Task: estimate the ML-r2SCAN+rVV10 result for Ca<sub>4</sub>HfSe<sub>3</sub>S<sub>4</sub> in P-3m1.
Answer: ΔH<sub>f</sub> -2.0 eV per atom

Task: estimate the ML-HSE06 hybrid DFT result for ordered Mg<sub>0.25</sub>Zn<sub>0.75</sub>Se in I-42m.
Answer: ΔH<sub>f</sub> -1.0 eV per atom

Q: What does ML-r2SCAN+U give for MnGa<sub>2</sub>PO<sub>8</sub> in Cmmm?
A: The ΔH<sub>f</sub> is -2.0 eV per atom.

Q: What does ML-r2SCAN+U+rVV10 give for CsMgLu<sub>2</sub>Cl<sub>8</sub> in P-1?
A: The ΔH<sub>f</sub> is -2.4 eV per atom.

Task: estimate the ML-r2SCAN meta-GGA result for CaMn2Al11Co7Sb9 in R-3m.
Answer: ΔH<sub>f</sub> -0.3 eV per atom

Q: What does ML-r2SCAN+rVV10 give for TcVO<sub>2</sub>F<sub>8</sub> in P2<sub>1</sub>/c?
A: The ΔH<sub>f</sub> is -2.4 eV per atom.

Task: estimate the ML-r2SCAN+rVV10 result for Ca<sub>5</sub>IBr<sub>4</sub>F<sub>5</sub> in P4/n.
Answer: ΔH<sub>f</sub> -3.3 eV per atom

Q: What does ML-r2SCAN+rVV10 give for CaMg3MnCo3P4F4 in Pm?
A: The ΔH<sub>f</sub> is -1.8 eV per atom.

Q: What does ML-r2SCAN meta-GGA give for Sc<sub>8</sub>CO<sub>4</sub>N<sub>3</sub> in R-3m?
A: The ΔH<sub>f</sub> is -2.6 eV per atom.

Task: estimate the ML-r2SCAN meta-GGA result for Ca<sub>2</sub>CuBi<sub>3</sub>Sb<sub>2</sub>Au<sub>3</sub> in R3m.
Answer: ΔH<sub>f</sub> -0.4 eV per atom

Q: What does ML-r2SCAN meta-GGA give for Ti<sub>15</sub>MnSbTe<sub>4</sub> in F-43m?
A: The ΔH<sub>f</sub> is -0.4 eV per atom.

Task: estimate the ML-r2SCAN+rVV10 result for CdPbSbP in Cc.
Answer: ΔH<sub>f</sub> 0.0 eV per atom

Q: What does ML-r2SCAN meta-GGA give for (NH<sub>4</sub>)(N<sub>3</sub>O<sub>4</sub>) in P4<sub>2</sub>/mnm?
A: The ΔH<sub>f</sub> is -0.2 eV per atom.

Task: estimate the ML-r2SCAN+rVV10 result for Y<sub>3</sub>Te<sub>2</sub>S<sub>2</sub> in C2/m.
Answer: ΔH<sub>f</sub> -2.0 eV per atom

Task: estimate the ML-r2SCAN meta-GGA result for dysprosium monosulfide (DyS) in P6<sub>3</sub>/mmc.
Answer: ΔH<sub>f</sub> -2.3 eV per atom

Q: What does ML-r2SCAN meta-GGA give for LaPtSc in C2/m?
A: The ΔH<sub>f</sub> is -0.9 eV per atom.

Q: What does ML-r2SCAN+rVV10 give for Pa2TeH2SBr2 in P4/nmm?
A: The ΔH<sub>f</sub> is -1.3 eV per atom.

Task: estimate the ML-DFT (PBEsol) result for VMn<sub>2</sub>Si<sub>6</sub> in C222.
Answer: ΔH<sub>f</sub> -0.5 eV per atom

Q: What does ML-r2SCAN+rVV10 give for SrGeSBr in P-3m1?
A: The ΔH<sub>f</sub> is -1.5 eV per atom.

Q: What does ML-r2SCAN+U+rVV10 give for LaCo2AlO5 in Cc?
A: The ΔH<sub>f</sub> is -2.5 eV per atom.

Task: estimate the ML-r2SCAN meta-GGA result for Mo<sub>2</sub>RhNi in P4/mmm.
Answer: ΔH<sub>f</sub> -0.1 eV per atom

Q: What does ML-r2SCAN meta-GGA give for Co<sub>3</sub>RhN in P-6?
A: The ΔH<sub>f</sub> is 0.1 eV per atom.

Task: estimate the ML-r2SCAN+U result for Be<sub>3</sub>Mn<sub>4</sub>Si<sub>3</sub>O<sub>12</sub>Te in Fddd.
Answer: ΔH<sub>f</sub> -2.6 eV per atom

Q: What does ML-r2SCAN meta-GGA give for CaPtGa<sub>2</sub>O<sub>5</sub> in R3?
A: The ΔH<sub>f</sub> is -1.9 eV per atom.